ML estimates for materials that may not exist (not first-principles results):

ML-r²SCAN+rVV10 run on VSe2/1L ZrS2 junction finished: work of adhesion W_adh for rigid separation = 0.26 J/m2
ML-r²SCAN+rVV10 run on monolayer ZrS3 on PdBi2 finished: work of adhesion W_adh for rigid separation = 0.36 J/m2
ML-r²SCAN+rVV10 run on Ni(111)/1L MoSe2 junction finished: work of adhesion W_adh for rigid separation = 1.24 J/m2
ML-r²SCAN+rVV10 run on CoSi2(110)/1L MoS2 junction finished: work of adhesion W_adh for rigid separation = 0.66 J/m2
ML-r²SCAN+rVV10 run on ZrC(100)/1L SnS junction finished: work of adhesion W_adh for rigid separation = 0.91 J/m2
ML-r²SCAN+rVV10 run on ZrSiSe/1L GaS junction finished: work of adhesion W_adh for rigid separation = 0.25 J/m2
ML-r²SCAN+rVV10 run on monolayer antimonene on ZrSiS finished: work of adhesion W_adh for rigid separation = 0.29 J/m2
ML-r²SCAN+rVV10 run on AuIn2(111)/1L WS2 junction finished: work of adhesion W_adh for rigid separation = 0.40 J/m2
ML-r²SCAN+rVV10 run on Rh(100)/1L MoSSe (Se side down) junction finished: work of adhesion W_adh for rigid separation = 1.57 J/m2
ML-r²SCAN+rVV10 run on Bi(0001)/1L Sb2Te3 junction finished: work of adhesion W_adh for rigid separation = 0.34 J/m2
ML-r²SCAN+rVV10 run on monolayer PtSe2 on Sn(101) finished: work of adhesion W_adh for rigid separation = 0.48 J/m2
ML-r²SCAN+rVV10 run on monolayer SnO on Pt(110) finished: work of adhesion W_adh for rigid separation = 2.98 J/m2
ML-r²SCAN+rVV10 run on TiN(100)/1L α-In2Se3 (tetrahedral In down) junction finished: work of adhesion W_adh for rigid separation = 0.57 J/m2
ML-r²SCAN+rVV10 run on Ti2CCl2/1L GaS junction finished: work of adhesion W_adh for rigid separation = 0.23 J/m2
ML-r²SCAN+rVV10 run on Ag(111)/1L PtS2 junction finished: work of adhesion W_adh for rigid separation = 0.89 J/m2
ML-r²SCAN+rVV10 run on monolayer ZrS2 on Ta(110) finished: work of adhesion W_adh for rigid separation = 3.12 J/m2
ML-r²SCAN+rVV10 run on Sb(0001)/1L PdS2 junction finished: work of adhesion W_adh for rigid separation = 0.30 J/m2
ML-r²SCAN+rVV10 run on monolayer ZrSe2 on TaN(110) finished: work of adhesion W_adh for rigid separation = 1.82 J/m2
ML-r²SCAN+rVV10 run on RhTe2/1L PtSe2 junction finished: work of adhesion W_adh for rigid separation = 0.38 J/m2
ML-r²SCAN+rVV10 run on NbS2/1L MoSi2N4 junction finished: work of adhesion W_adh for rigid separation = 0.32 J/m2
ML-r²SCAN+rVV10 run on monolayer phosphorene on TiN(110) finished: work of adhesion W_adh for rigid separation = 2.02 J/m2
ML-r²SCAN+rVV10 run on Ru(11-20)/1L MoSSe (S side down) junction finished: work of adhesion W_adh for rigid separation = 2.34 J/m2
ML-r²SCAN+rVV10 run on monolayer PdS2 on NiAl(110) finished: work of adhesion W_adh for rigid separation = 1.73 J/m2
ML-r²SCAN+rVV10 run on TiN(100)/1L MoSSe (Se side down) junction finished: work of adhesion W_adh for rigid separation = 0.64 J/m2